Estimates for ideal, clean interfaces

Pnma CaSnO3(010) on C2/m SrBi2O4(100) | ML-estimated r2SCAN+rVV10 | work per unit area to separate the interface into two free surfaces 0.65 J/m2
Sr3SnO(100) (Pm-3m) with a HfSiS(001) (P4/nmm) overlayer | ML-estimated r2SCAN+rVV10 | work per unit area to separate the interface into two free surfaces 1.35 J/m2
Ta(110)/BaF2(110) | ML-estimated r2SCAN+rVV10 (remark: this method failed a lab check: a work of adhesion's change between two substrates) | reversible work per unit area to separate the interface into two free surfaces 0.69 J/m2
VS4(11-1) (C2/c) with an IrO2(100) (P42/mnm) overlayer | ML-estimated r2SCAN+rVV10 (remark: this method failed a lab check: work of separation) | work per unit area to separate the interface into two free surfaces 0.82 J/m2